Estimates for ideal, clean interfaces

Q: What does ML-predicted r2SCAN+rVV10 give for tetragonal SrMoO4(001) on a tetragonal BiOCl(001) substrate?
A: The W_sep is 0.56 J/m^2.

Q: What does ML-predicted r2SCAN+rVV10 give for C15 LuIr2(111) on a trigonal IrGe4(0001) substrate?
A: The W_sep is 3.42 J/m^2.

Task: estimate the ML-predicted r2SCAN+rVV10 result for NaTl-type LiGa(110) on a rhombohedral NdAlO3(11-20) substrate (remark: this method failed a lab check: work of separation).
Answer: W_sep 1.11 J/m^2

Task: estimate the ML-predicted r2SCAN+rVV10 result for Au(111) on Ta2O5(100) (remark: this method failed a lab check: a work of adhesion's change between two substrates).
Answer: W_sep 0.59 J/m^2

Q: What does ML-predicted r2SCAN+rVV10 give for cubic Si(111) on a tetragonal BaCu2O2(100) substrate?
A: The W_sep is 1.45 J/m^2.

Q: What does ML-predicted r2SCAN+rVV10 give for AgMg(110) on Bi2O3(010) (remark: this method failed a lab check: a work of adhesion's change between two substrates)?
A: The W_sep is 0.75 J/m^2.

Task: estimate the ML-predicted r2SCAN+rVV10 result for Pm-3m SrMg(100) on Pm-3m ScAl3(111).
Answer: W_sep 1.58 J/m^2

Task: estimate the ML-predicted r2SCAN+rVV10 result for Fm-3m Pd(100) on I-4 ZnGa2Te4(001) (remark: this method failed a lab check: work of separation).
Answer: W_sep 2.14 J/m^2

Task: estimate the ML-predicted r2SCAN+rVV10 result for β′-NbRu(111) on an anti-ThCr2Si2-type Gd2BiO2(103) substrate.
Answer: W_sep 2.6 J/m^2

Task: estimate the ML-predicted r2SCAN+rVV10 result for tetragonal MoO2(001) on a rhombohedral MgCN2(01-12) substrate (remark: this method failed a lab check: work of separation).
Answer: W_sep 1.05 J/m^2

Q: What does ML-predicted r2SCAN+rVV10 give for tetragonal Ti5Se4(110) on a β-ThCl4(101) substrate (remark: this method failed a lab check: work of separation)?
A: The W_sep is 0.64 J/m^2.

Q: What does ML-predicted r2SCAN+rVV10 give for tetragonal SrNb4O6(001) on a cubic CdTe(100) substrate (remark: this method failed a lab check: work of separation)?
A: The W_sep is 0.91 J/m^2.